Ta3Al2V4 [C2], (001) surface / an ML model of the study of adsorption in HSE06 (starting from r2SCAN's structures) / adsorption energy of H by HSE06: -1.17 eV
TaC(100)/ML PtTe2 / ML-r2SCAN+rVV10 with HSE06 band edges (remark: this method failed a lab check) / electron barrier: 0.53 eV
Cd4Nb2O9 [P-3c1], V_O defect / ML-HSE06 (remark: further charges may be stable) / transition level above valence band (+1/0): 2.81 eV
KBa2BiO5 [Immm], at 300 K / ML-r2SCAN / isotopically pure lattice thermal conductivity: 1.60 W/(m K)
amorphous Si-doped Al2O3 (5 cation % Si) / ML-r2SCAN with HSE06's shift (remark: a learned potential made the glass; this method failed a lab check) / estimated Tauc gap: 5.60 eV
Zr22Ga6Pb4C5(1-31) surface [P-1] / an ML model of the study of adsorption in HSE06 (starting from r2SCAN's structures) / adsorption energy of Cl by HSE06: -3.04 eV
TiSi(110) (Pnma) on a BaZnF4(010) (Cmc2_1) substrate / ML-r2SCAN+rVV10 with HSE06 band edges (remark: this method failed a lab check) / electron barrier: 0.99 eV
ZnSn2V2O8 [C2/m], at 300 K / ML-r2SCAN+U / isotopically pure lattice thermal conductivity: 1.78 W/(m K)
Zr6AgO(100) surface [C2] / ML-r2SCAN / surface energy: 1.76 J/m²
R-3m RbHoO2(10-14) on F-43m GaP(110) / ML-r2SCAN+rVV10 with HSE06 band edges (remark: 4f levels left out) / valence offset (film less substrate): -1.46 eV
NbSe3(001) (P2_1/m) on a PtGeSe(010) (Pca2_1) substrate / ML-r2SCAN+rVV10 with HSE06 band edges (remark: this method failed a lab check) / electron barrier: 0.32 eV
Ti3S2Se2 [C2/m] / ML-r2SCAN / bulk modulus: 76 GPa
La2Si2O7(011) (P2_1/c)/SrTiO3(110) (Pm-3m) interface / ML-r2SCAN+rVV10 with HSE06 band edges / valence offset (film less substrate): -0.06 eV
film of a-Al0.8Zn0.2O1.02N0.25 on InP / ML-r2SCAN with hybrid band edges (remark: a learned potential made the glass; this method failed a lab check) / electron barrier: 2.00 eV
Mg2Ge [Fm-3m], Co on Mg's site / ML-r2SCAN with HSE06 band edges (remark: further charges may be stable) / transition level above valence band (0/-1): 0.29 eV
AlAs1−xSbx (x = 0.5)/InAs1−xPx (x = 0.9375) heterojunction on GaSb(001) / ML-HSE06 + SOC (remark: this method failed a lab check) / hole barrier from the first layer into the second: 0.24 eV
crystalline Hf3Au on amorphous HfO2 / ML-r2SCAN (remark: a learned potential made the glass) / unrelaxed work of separation: 3.88 J/m²
ZrIr2 contact on BeTe(001) / ML-r2SCAN / interface energy: 0.94 J/m²
Gd2Dy4MoO12 [P3m1], T = 300 K / ML-r2SCAN / isotopically pure lattice thermal conductivity: 3.5 W/(m K)
Ba0.5Sr0.5Sn0.5Ti0.5O3/La0.5Y0.5Al0.25Sc0.75O3 heterojunction on CaZrO3(001) / an ML model of a dielectric-dependent hybrid + SOC (remark: this method failed a lab check) / hole barrier from the first layer into the second: -0.30 eV
ZnS1−xSex (x = 0.6875)/Si0.65625Ge0.21875Sn0.125 heterojunction on InP(001) / ML-HSE06 + SOC (remark: this method failed a lab check) / hole barrier from the first layer into the second: -1.12 eV
Ni2Pd5Au5 [C2/m], (201) surface / ML-r2SCAN / work function: 5.02 eV
Cs2AsTe3 [P2_1/c] / ML-r2SCAN+rVV10 / bulk modulus: 11.8 GPa
amorphous hafnium-antimony-tellurium-sulfur (11 at.% Hf, 12 at.% Sb, 20 at.% Te and 57 at.% S) / ML-r2SCAN+rVV10 (remark: a learned potential made the glass) / formation energy: -0.37 eV/atom
amorphous germanium-arsenic-selenium (16 at.% Ge, 18 at.% As and 66 at.% Se) / ML-r2SCAN+rVV10 (remark: a learned potential made the glass) / Young's modulus: 14.0 GPa
BaHfWO6(100) surface [Pnnm] / ML-r2SCAN / ionization energy: 5.69 eV
Tb4Nd2Y4Sc2O19 [C2/c] / ML-r2SCAN (remark: without LO-TO splitting) / highest zone-center phonon: 690 cm⁻¹
W5Si3 on 3C-SiC(110) / ML-r2SCAN / interface energy: 2.47 J/m²
YSbSe3 [C2] / ML-HSE06 with spin-orbit coupling / estimated band gap: 1.24 eV
La4Au9V24 [P-31m] / ML-PBEsol / bulk modulus: 146 GPa
Pb3CuGe5O14 [C2] / ML-r2SCAN / bulk modulus: 71 GPa
W2B [I4/mcm], B and W on each other's sites, charge: 0 / ML-r2SCAN / energy to exchange two nearby atoms: 7.49 eV